Machine-learning estimates for possibly hypothetical materials.

At the ML-r²SCAN+rVV10 level, amorphous Ge79In4Te17 (remark: a learned potential made the glass) shows a density of 5.44 g cm⁻³.

According to ML-r²SCAN, LiHSO3 [No. 19] (remark: without LO-TO splitting) has a highest-frequency Γ mode without LO–TO splitting of 3055 cm-1.

At the ML-HSE06 + spin-orbit coupling level, the interface of SiGe (Ge content 46.875%) with In0.125Al0.625Ga0.25As0.125P0.875, (001) orientation, at the in-plane lattice constant of In0.1875Al0.8125P (remark: this method failed a lab check) shows a conduction band step from Si0.53125Ge0.46875 to In0.125Al0.625Ga0.25As0.125P0.875 of 0.01 eV.

According to ML-r²SCAN+rVV10, the (001) surface of BaSb2Bi2O [P4/mmm] has a work function φ of 3.57 eV.

At the ML-r²SCANh level, ordered Mg0.25Hg0.75Se [No. 13] shows a high-frequency dielectric constant ε∞ of 8.6.

According to ML-r²SCAN+rVV10 with HSE06 band edges, P6/mmm MgB2(10-11) on Fm-3m CrN(100) (remark: this method failed a lab check) has an Ec − EF at the interface of 0.34 eV.

At the ML-r²SCAN level, a (10-11)-oriented surface of Ag24S8ClF7 [No. 146] shows an E_vac − E_VBM of 5.83 eV.

According to ML-r²SCAN with HSE06 band edges, a Tb/6H-SiC(000-1) Schottky junction (remark: this method failed a lab check; 4f levels left out) has an Ec − EF at the interface of 2.01 eV.

According to ML-r²SCAN+rVV10 with HSE06 band edges, P213 CoSi(110) on F-43m InAs(110) (remark: this method failed a lab check) has an Ec − EF at the interface of -0.47 eV.

According to ML-HSE, AgBaCoF6 [P21/c] has a predicted Eg of 2.46 eV.

At the ML-r²SCAN level, a (21-30)-oriented surface of AuP [No. 194] shows a surface energy σ of 0.39 J/m^2.

According to an ML model of a dielectric-dependent hybrid + spin-orbit coupling, the interface of SrHfO3 with NaNbO3, (001) orientation, at the in-plane lattice constant of KTaO3 (remark: this method failed a lab check) has a conduction band step from SrHfO3 to NaNbO3 of -2.72 eV.

At the ML-r²SCAN+rVV10 with HSE06 band edges level, Pm-3m KZnF3(100) on Fd-3m MgSc2S4(110) shows a valence band step from MgSc2S4 to KZnF3 of -2.60 eV.

According to ML-r²SCAN, TiAg5Hg [Pmma] has an unscreened plasma frequency of 3.55 eV.

At the ML-r²SCAN+rVV10 level, CuGeAsTe [Pm] shows a predicted Eg of 0.00 eV.

At the ML-r²SCAN level, TaTl2LiS4 [No. 5] shows a high-frequency dielectric constant ε∞ of 5.90.

According to ML-r²SCAN, BiBa4Cs3OF13 [No. 162] has a hole mass of 14.2 m_e.

At the ML-r²SCAN level, a (001)-oriented surface of BiTeO3F [No. 11] (from the bulk band edges) shows an E_vac − E_VBM of 6.12 eV.

At the ML-r²SCAN+rVV10 level, K2C2Te [R-3m] shows a CBM effective mass of 0.66 m_e.

At the ML-r²SCAN level, amorphous Si46Al22Nb21Sr11 oxynitride with 7% N (remark: a learned potential made the glass) shows a zero-frequency dielectric constant of 8.2.

According to ML-r²SCAN, PdNi3Ge4 [No. 11] has an αV/3 at 300 K of 12.5 10⁻⁶/K.

At the ML-r²SCAN level, a neutral vacancy on the iron sublattice (V_{Fe}) in Fe3Zn [No. 123] (Fe-rich) shows an energy of formation of 1.28 eV.

According to ML-HSE06 + spin-orbit coupling, the interface of AlGaAs (Al content 37.5%) with GaP, (110) orientation, at the in-plane lattice constant of In0.875Al0.125P (remark: this method failed a lab check) has a conduction band step from Al0.375Ga0.625As to GaP of -0.14 eV.

At the ML-r²SCAN, quasi-harmonic to first order level, SrTi4O9 [C2/c] shows an average linear CTE at 300 K (r2SCAN) of 7.7 10⁻⁶/K.

According to ML-HSE, SbP [No. 198] has a predicted Eg of 1.22 eV.

According to ML-r²SCAN, CaTeO4 [No. 60] has a hole mass of 5.3 m_e.

According to ML-r²SCAN+rVV10, Cs8Mg4In4I3Br21 [Cmmm] has a ΔEf of -1.60 eV atom⁻¹.

According to ML-r²SCAN, AlCsSi3O8 [No. 2] has a hole mass of 10.1 m_e.

According to ML-r²SCAN+rVV10 with HSE06 band edges, a film of Os(0001) on scheelite-type SrMoO4(112) has an Ec − EF at the interface of 1.23 eV.

According to ML-r²SCAN+rVV10, C18H16Cl2Ru4Pd [No. 2] has a hole mass of 14.2 m_e.

At the ML-r²SCAN with HSE06's shift level, amorphous Si0.62Hf0.28Al0.07Pb0.03O1.935 (remark: a learned potential made the glass; this method failed a lab check) shows a predicted Tauc gap of 5.95 eV.

At the ML-r²SCAN level, La2Ge2O9H4 [No. 152] shows a high-frequency dielectric constant ε∞ of 3.22.